Estimated by a model fitted to DFT

crystal; method; remark; result
hexagonal Zn (10-10)/orthorhombic SrN6 (011) stack; ML-r2SCAN+rVV10; this method failed a lab check: work of separation; work of separation per unit area 0.37 J/m^2
orthorhombic YCuS2 (001)/tetragonal SrZnF4 (112) stack; ML-r2SCAN+rVV10; -; work of separation per unit area 0.63 J/m^2
orthorhombic ZrSi2 (010)/rhombohedral RbHoS2 (10-14) stack; ML-r2SCAN+rVV10; this method failed a lab check: work of separation; work of separation per unit area 1.22 J/m^2
rhombohedral Sb (0001)/rhombohedral ZnGeO3 (0001) stack; ML-r2SCAN+rVV10; this method failed a lab check: work of separation; work of separation per unit area 0.45 J/m^2
hexagonal YSi2 (10-11)/cubic SrS (100) stack; ML-r2SCAN+rVV10; this method failed a lab check: work of separation; work of separation per unit area 0.5 J/m^2
P-3m1 SrMg2Bi2(0001) on Fm-3m Na2S(111); ML-r2SCAN+rVV10; -; work of separation per unit area 1.04 J/m^2
tetragonal Ta2Si (211)/cubic MgPd (110) stack; ML-r2SCAN+rVV10; -; work of separation per unit area 3.07 J/m^2
CuAu (101) coating on NiSi2 (111); ML-r2SCAN+rVV10; this method has passed no lab check, and failed one on pairs that react; interface separation energy 2.58 J/m^2
I-4 Ti3Ge(110) on P63/mmc Ti(0001); ML-r2SCAN+rVV10; -; work of separation per unit area 3.85 J/m^2
hexagonal Pt2Ge (10-10)/orthorhombic Ca2GeO4 (100) stack; ML-r2SCAN+rVV10; this method failed a lab check: work of separation; work of separation per unit area 1.08 J/m^2
P63/mcm Zr5Si3(0001) on P-3m1 MgI2(0001); ML-r2SCAN+rVV10; this method failed a lab check: work of separation; work of separation per unit area 0.52 J/m^2
orthorhombic W2C (010)/orthorhombic Gd3GaO6 (110) stack; ML-r2SCAN+rVV10; this method failed a lab check: work of separation; work of separation per unit area 2.04 J/m^2
cubic Na2S (110)/rhombohedral RbHoSe2 (10-14) stack; ML-r2SCAN+rVV10; -; work of separation per unit area 0.6 J/m^2
orthorhombic W2C (111)/cubic Mg2Si (110) stack; ML-r2SCAN+rVV10; this method failed a lab check: work of separation; work of separation per unit area 2.87 J/m^2
orthorhombic Cu3Al (001)/orthorhombic Sr2Sn (001) stack; ML-r2SCAN+rVV10; this method failed a lab check: work of separation; work of separation per unit area 1.63 J/m^2
hexagonal NbGe2 (10-11)/cubic YbPd (111) stack; ML-r2SCAN+rVV10; -; work of separation per unit area 2.82 J/m^2